{"compound": "tetragonal Zr2Mn3Nb10RuW10", "space_group": "I4/mmm", "method": "ML-DFT-r2SCAN", "highest plasma frequency [eV]": 4.84}